Ag2MnSiS4 [Pmn21], absolute temperature 300 K by ML-DFT (r2SCAN) -> τ_median of heat-conducting phonons 12.3 ps
Ba2ZnGe2O7 [P-421m], at 300 K by ML-DFT (r2SCAN) -> τ_median of heat-conducting phonons 14.2 ps
SrSnOTe [P21], absolute temperature 300 K by ML-r2SCAN+rVV10 -> τ_median of heat-conducting phonons 10.3 ps
HgAlSi5As3 [P1], absolute temperature 300 K by ML-r2SCAN+rVV10 -> τ_median of heat-conducting phonons 36.5 ps
CoMn2O6 [C2/m], at 300 K by ML-r2SCAN+U+rVV10 -> τ_median of heat-conducting phonons 17.4 ps
NaGaO2 [P41212], absolute temperature 300 K by ML-r2SCAN+U -> τ_median of heat-conducting phonons 12.7 ps
InGaTeO6 [P-31c], absolute temperature 300 K by ML-DFT (r2SCAN) -> τ_median of heat-conducting phonons 19.8 ps
BaYO(BO3) [Pnma], absolute temperature 300 K by ML-DFT (r2SCAN) -> τ_median of heat-conducting phonons 6.6 ps
Mn3Cd9SiSe12S2 [P-43m], absolute temperature 300 K by ML-DFT (r2SCAN) -> τ_median of heat-conducting phonons 54 ps
MgSnSO6 [P312], absolute temperature 300 K by ML-DFT (r2SCAN) -> τ_median of heat-conducting phonons 8.9 ps
Sr4Al4P3S4N [Pca21], absolute temperature 300 K by ML-DFT (r2SCAN) -> τ_median of heat-conducting phonons 10.1 ps
Cs6Cd3Rh2O9 [R3], at 300 K by ML-DFT (r2SCAN) -> τ_median of heat-conducting phonons 6.5 ps
Mn(OH)2 [P212121], absolute temperature 300 K by ML-DFT (r2SCAN) -> τ_median of heat-conducting phonons 8.6 ps
Pb3SnSe4 [P4/mmm], absolute temperature 300 K by ML-r2SCAN+rVV10 -> τ_median of heat-conducting phonons 3.21 ps
Zn3In2Te6 [R3], absolute temperature 300 K by ML-r2SCAN+rVV10 -> τ_median of heat-conducting phonons 54 ps
GdY3S6 [P21/m], absolute temperature 300 K by ML-DFT (r2SCAN) -> τ_median of heat-conducting phonons 12.2 ps